Values estimated by a neural network:

CsIn$_3$O$_5$ [Pnma] was studied in ML-r²SCAN + spin-orbit coupling, where its valence-band spin-splitting strength α$_v$ equals 0.0000 eV Å. Sr$_8$BeHg$_3$As$_8$ [R$\bar{3}$m] was studied in ML-r²SCAN + spin-orbit coupling, where its valence-band spin-splitting strength α$_v$ equals 0.0000 eV Å. NpIn$_5$As$_2$P$_2$S$_7$ [Pmm2] was studied in ML-r²SCAN + spin-orbit coupling, where its valence-band spin-splitting strength α$_v$ equals 0.1194 eV Å. Within ML-r²SCAN + spin-orbit coupling, Li2YScTe4 [P2/m] is found to have a valence-band spin-splitting strength α$_v$ of 0.0000 eV Å. Within ML-r²SCAN + spin-orbit coupling, C$_3$H$_{16}$Mn$_2$F$_2$O$_{14}$Mo$_3$ [P$\bar{1}$] is found to have a valence-band spin-splitting strength α$_v$ of 0.0000 eV Å. Ba$_2$SrTe$_3$ [P$\bar{3}$m1] was studied in ML-r²SCAN + spin-orbit coupling, where its valence-band spin-splitting strength α$_v$ equals 0.0000 eV Å. Within ML-r²SCAN + spin-orbit coupling, Pb$_5$Zr$_4$TiO$_{15}$ [P1] is found to have a valence-band spin-splitting strength α$_v$ of 0.3369 eV Å. Within ML-r²SCAN + spin-orbit coupling, PrY$_3$S$_6$ [P2$_1$/m] is found to have a valence-band spin-splitting strength α$_v$ of 0.0000 eV Å. Cs2CdBr2F2 [I4/mmm] was studied in ML-r²SCAN + spin-orbit coupling, where its valence-band spin-splitting strength α$_v$ equals 0.0000 eV Å. Within ML-r²SCAN + spin-orbit coupling, CsH$_2$SI [Pmma] is found to have a valence-band spin-splitting strength α$_v$ of 0.0000 eV Å. C11H10GaCl4N [P-1] was studied in ML-r²SCAN + spin-orbit coupling, where its valence-band spin-splitting strength α$_v$ equals 0.0000 eV Å. Within ML-r²SCAN + spin-orbit coupling, Cd$_3$PCl$_3$ [Pm$\bar{3}$m] is found to have a valence-band spin-splitting strength α$_v$ of 0.0000 eV Å.